These calculated values have been blurred a little, so none is exact

approximate DFT (r2SCAN) predicts that lithium interstitial migration in zinc oxide (ZnO) (+1 charge state) has an E_m along [0 0 1] of 0.69 eV.

approximate hybrid DFT (HSE06) gives Sr_La-N_O in A-type lanthanum oxide (remark: N_O–Sr_La(+6) may not be converged; the host may rearrange around N_O–Sr_La(+4); N_O–Sr_La(+4) may not be converged) a (+6/+4) defect level above the top of the valence band of 0.31 eV.

approximate hybrid DFT (HSE06) gives Ge_Zr-Cl_O in baddeleyite (zirconia) a binding energy of the complex ((Cl_O-Ge_Zr)′ from Cl_O• + Ge_Zr′′, positive if bound) of 0.96 eV.

approximate hybrid DFT (HSE06) predicts that Zn_Al-Si_Al in alpha-alumina has a (0/−2) defect level above the top of the valence band of 7.31 eV.

approximate hybrid DFT (HSE06) predicts that C on Si's site next to vanadium (V, which isn't a vacancy) on Si's site in 4H-SiC (P63mc) has a binding energy of the complex ((C_Si-vanadium_Si)× from C_Si× + vanadium_Si×, positive if bound) of 0.09 eV.

approximate hybrid DFT (HSE06) predicts that N_i-In_Ga in gallium nitride (GaN) has a binding energy of the complex ((In_Ga-N_i)•• from In_Ga× + N_i••, positive if bound) of -0.13 eV.

approximate hybrid DFT (HSE06) predicts that H_i-In_Hf in monoclinic hafnium oxide (P21/c) has a (0/−2) defect level above the top of the valence band of 4.03 eV.

approximate hybrid DFT (HSE06) gives N_O-F_O in bixbyite indium oxide a (+2/+1) defect level below the bottom of the conduction band of 1.14 eV.

approximate DFT (r2SCAN) predicts that hydrogen interstitial migration in orthorhombic yttrium fluoride (+1 charge state) has a migration energy barrier E_m parallel to the (0 1 0) plane of 0.32 eV.

approximate hybrid DFT (HSE06) gives Si_Ga-Ca_Ga in monoclinic gallium oxide a binding energy of the complex ((Ca_Ga-Si_Ga)× from Ca_Ga′ + Si_Ga•, positive if bound) of 0.27 eV.

approximate hybrid DFT (HSE06) predicts that Au migration by the interstitial mechanism in LaAlO3 (R-3c) (rhombohedral, charge -1) has a migration energy barrier E_m parallel to the (1 -1 2) plane of 1.37 eV.

approximate DFT (r2SCAN) gives vacancy-assisted diffusion of substitutional zirconium on indium sites in indium phosphide (InP) (-2 charge state) a 3D migration energy barrier E_m of 1.54 eV.

approximate hybrid DFT (HSE06) gives Si_Al-O_As in aluminum arsenide (AlAs) a (+1/0) defect level above the top of the valence band of 0.66 eV.

approximate hybrid DFT (HSE06) predicts that Hf_Si-B_Si in β-silicon nitride (P63/m) has a (0/−1) defect level above the top of the valence band of 0.24 eV.

approximate hybrid DFT (HSE06) gives O_i-B_Si in silicon (Si) a binding energy of the complex ((B_Si-O_i)′ from B_Si′ + O_i×, positive if bound) of 0 eV.

approximate hybrid DFT (HSE06) gives zirconium interstitial migration in aluminum nitride (AlN) (+2 charge state) a migration energy barrier E_m parallel to the (0 0 1) plane of 1.74 eV.

approximate hybrid DFT (HSE06) predicts that V_Si-B_Si in zinc-blende Si0.5Ge0.5 (ordered mixed crystal) (remark: B_Si–v_Si(+1) can rearrange into a lower defect; B_Si–v_Si can rearrange into a lower defect; B_Si(-1) can rearrange into a lower defect) has a binding energy of the complex ((B_Si-V_Si)• from B_Si′ + V_Si• + h⁺, positive if bound) of 0.14 eV.

approximate hybrid DFT (HSE06) gives Ta_Hf-Al_Hf in ordered Hf0.5Zr0.5O2 (Pc) (ordered mixed crystal) a binding energy of the complex (neutral defects, positive if bound) of 3.5 eV.

approximate hybrid DFT (HSE06) gives Si_B-C_B in zinc-blende boron nitride a binding energy of the complex (neutral defects, positive if bound) of 2.43 eV.

approximate DFT (r2SCAN) gives vacancy-assisted diffusion of substitutional nitrogen on oxygen sites in α-quartz silica (+1 charge state) (remark: r2SCAN's barrier changed by -0.33 eV from the smaller supercell to the larger, so it may not be converged in the cell's size; In r2SCAN a form with the empty site further from the guest, or the host further rearranged, lies up to 1.1 eV below the lowest compact form; The r2SCAN search in 72 sites also met a path whose top is at only about 3.4 eV) a 3D migration energy barrier E_m of 4.22 eV.

approximate hybrid DFT (HSE06) predicts that V_O-F_O in zircon-type hafnium silicate has a (−2/−3) defect level above the top of the valence band of 6.99 eV.

approximate DFT (r2SCAN) gives calcium interstitial migration in α-quartz germanium dioxide (+2 charge state) an E_m along [0 0 1] of 0.13 eV.

approximate hybrid DFT (HSE06) gives N_O-Ge_Y in C-type yttrium oxide a binding energy of the complex ((Ge_Y-N_O)•••• from Ge_Y• + N_O•••, positive if bound) of 1.19 eV.

approximate hybrid DFT (HSE06) gives O_S-Nb_Mo in 2H-molybdenum disulfide a binding energy of the complex (neutral defects, positive if bound) of 0.59 eV.

approximate DFT (r2SCAN) predicts that vacancy-assisted diffusion of substitutional fluorine on oxygen sites in tetragonal strontium titanate (+3 charge state) (remark: The guest and the vacancy have formal charges of one sign, so they may repel, and be kept together only by the definition) has a 3D migration energy barrier E_m of 0.63 eV.

approximate hybrid DFT (HSE06) predicts that Al_C-Al_C in diamond (carbon) has a binding energy of the complex ((Al_C-Al_C)• from Al_C× + Al_C•, positive if bound) of 3.26 eV.

approximate hybrid DFT (HSE06) predicts that H_i-Se_As in gallium arsenide (GaAs) has a binding energy of the complex ((Se_As-H_i)•• from Se_As• + H_i•, positive if bound) of 0 eV.

approximate DFT (r2SCAN) predicts that zinc interstitial migration in rhombohedral yttrium oxyfluoride (neutral) has a migration energy barrier E_m parallel to the (0 0 1) plane of 1.02 eV.

approximate hybrid DFT (HSE06) gives Ti_Mg-Li_Mg in magnesium oxide (MgO) a (0/−1) defect level below the bottom of the conduction band of 1.06 eV.

approximate DFT (r2SCAN) predicts that titanium interstitial migration in rutile tin dioxide (+4 charge state) (remark: The lowest form's or the saddle's largest moves, in the smaller cell and then in HSE06, add up to over 0.8 Å, so HSE06's value is less sure) has an E_m along [0 0 1] of 0.34 eV.

approximate hybrid DFT (HSE06) gives H_i-H_i in sinoite (disilicon dinitride oxide) a (+2/0) defect level below the bottom of the conduction band of 4.66 eV.

approximate hybrid DFT (HSE06) predicts that Cl on O's site next to Cl on O's site in Cu2O (Pn-3m) has a (+2/+1) defect level above the top of the valence band of 0.52 eV.